Machine-learning estimates, not calculations

formula	functional	work of separation [J/m²]
Fm$\bar{3}$m Ca(111)/P$\bar{6}$2m Pd$_2$Si(0001) stack	ML-estimated r2SCAN+rVV10	2.95
Pm-3m YPd3(100) on Pm-3m ScAl3(100)	ML-estimated r2SCAN+rVV10	5.15